{"formula": "Ba3PtTiSe3S3", "sg": "Cc", "xc": "ML-r2SCAN", "bulk modulus [GPa]": 38.1}